Compound, Space group, Functional, Interband part of Im ε(ω) at a photon energy of 1.25 eV
LaPd4Pb, F-43m, ML-DFT (r2SCAN), 29.0